Machine-learning estimates, not calculations

| Crystal | Theory | Remark | Interface separation energy [J/m^2] |
|---|---|---|---|
| cubic Ni$_3$Ge(100)/monoclinic GdTaO$_4$(11-1) junction | ML-predicted r2SCAN+rVV10 | this method failed a lab check: work of separation | 1.59 |
| monoclinic MoO$_2$(100)/tetragonal Ta$_2$Ni(211) junction | ML-predicted r2SCAN+rVV10 | - | 3.34 |
| cubic Pd$_3$Sn(110)/cubic ThGe(100) junction | ML-predicted r2SCAN+rVV10 | - | 2.87 |
| tetragonal Ni$_3$P(110)/cubic Ir(100) junction | ML-predicted r2SCAN+rVV10 | - | 3.96 |